Compound; Symmetry; System; Method; Result
Sr₁₅Ti₅Ni₁₈Ru₆Rh₄; Immm; -; ML-r²SCAN; imaginary part of the interband dielectric function at 5 eV 4.57
AgCoSnS₄; Pnma; at 300 K; ML-r²SCAN; frequency ω at which the normalized cumulative κL reaches 50% 39.5 1/cm
Ba₂Li₂Al₂SnTe₇S; P-1; at 300 K; ML-r2SCAN+rVV10; median mean free path of heat-carrying phonons 18.5 nm
rhombohedral CuRhO₂(01-12) with a cubic CdSe(110) overlayer; -; -; ML-r2SCAN+rVV10; interfacial dipole -0.15 eV